Properties predicted by machine learning for real and hypothetical materials (not calculations):

[ML-RPBE] ScPd3S4 [Pm-3n], (110) surface: oxygen adsorption energy calculated with the RPBE functional = 0.83 eV
[an ML model of the study of adsorption in HSE06 (starting from r2SCAN's structures)] (101) SmNi2GeRh4 surface [Pmma]: S adsorption energy (HSE06) = -2.54 eV